Wherever a method is named below, the value is a machine-learned estimate of what it would give, not a calculation or measurement. Some random noise has been added.

The estimated r2SCAN number for the interfacial work of separation (both surfaces relaxed, impurity retained by the one that binds it more strongly) of In(101) deposited over Mn at a coverage of 0.44 ML on lithium niobate-type LiNbO3(11-20) (remark: not checked against measurements) is about 0.44 J/m².
The short answer is that the estimated HSE06 neutral-state binding energy for the 1NN complex of substitutional N on the Se site with a single Te atom replacing Se in bulk 2H-WSe2 is 0.4 eV.
The binding energy (drop in energy from two distant neutral defects to one neutral pair) for La2O3 (P-3m1) with the Pd_i defect sitting right next to Se occupying one O site, according to estimated HSE06, is 0.6 eV.
[estimated r2SCAN+rVV10] The interfacial work of separation for Ag(111) on SiO2(101) (α-cristobalite structure) with Cl at an areal density of 7.3 nm^-2 where the two meet (remark: this method failed a lab check: a work of adhesion's change between two substrates) is 0.3 J/m2.
The estimated r2SCAN value of the separation energy per unit area (after relaxation, impurity kept on the side that minimizes the energy) for Ru(0001) on rock salt-type MgO(001) with Zr at an areal density of 10.2 nm^-2 between them (remark: not checked against measurements) is 1.27 J/m².
The predicted relaxed work of separation for the Mo(110)/baddeleyite-type HfO2(111) interface after the addition of a sheet density of 2.1e14 F atoms per cm² (remark: this method failed a lab check: a work of adhesion's change between two substrates), using estimated r2SCAN+rVV10, is 2.0 J/m2.
Estimated r2SCAN puts the interfacial segregation energy for C at an interstitial site in the interfacial region of Cr/Si(001) (remark: an idealized interface) at -2.27 eV.
In estimated HSE06, the defect-pair binding energy associated with the 1NN complex of an extra Cr atom between lattice sites with interstitial B in bulk 2H-MoS2 (remark: all defects neutral) is 1.48 eV.
Estimated r2SCAN predicts the interfacial segregation energy (energy at the preferred interface site, taking the semiconductor interior as zero) for a single Cl interstitial at the Pd2Ge/Ge(111) interface (remark: an idealized interface) to be -2.5 eV.
Checked the estimated HSE06 pair stabilization energy (energy saved by combining two neutral defects into a neutral complex) for Ag on the In sublattice and a single O vacancy in adjacent positions in the In2O3 (Ia-3) lattice and got 3.3 eV.
In the case of one Ag atom in an interstitial position as a nearest neighbour of the B-on-Ge substitution in SiGe (F-43m) (remark: all defects neutral), the defect-defect binding energy from estimated HSE06 is about 0.86 eV.
We consider an interface between LaRh2 and Ge(110) containing one Ta atom in an interstitial position (remark: an idealized interface), for which the estimated r2SCAN interface segregation energy (referenced to the dopant inside the semiconductor, negative if the best interface site attracts it) is about -2.81 eV.
At the estimated HSE06 level, the defect binding energy (pair and separate parts all uncharged, positive means bound) for the first-neighbour pair formed by As on the Si sublattice and an empty Ge lattice site in SiGe, ordered as zinc blende (the real alloy is random) is 1.6 eV.
When an interface holding a sheet density of 1.3e15 C atoms per cm² between Ni(001) and rock salt-type VC(001) (remark: this method has passed no lab check, and failed one on pairs that react) is treated with estimated r2SCAN+rVV10, the work of separation (relaxed, with the impurity staying on whichever surface gives the lower energy) is 2.2 J/m².
The estimated HSE06 number for the association energy (energy released on pairing, with all species neutral) of Cu2O containing Te at a site normally held by O and Al substituting for Cu as nearest neighbours is -0.4 eV.
Going by estimated HSE06, the pair dissociation energy (energy needed to split the neutral pair into isolated neutral defects) for the S_Si substitutional defect as a nearest neighbour of substitutional S on the Si site in SiGe should be 0.6 eV.
Estimated r2SCAN relaxed film-substrate work of separation for C49-type TiSi2(010) covered first with H at a dose of 3.2e14 cm^-2 and then with Al(111) (remark: not checked against measurements): 1.8 J/m2.
The short answer is that the estimated r2SCAN solute segregation energy (energy with the dopant at its preferred interface site less that with it in the semiconductor) for the LaRh3/Si(111) interface with Al occupying one Si site (remark: an idealized interface) is about -1.8 eV.
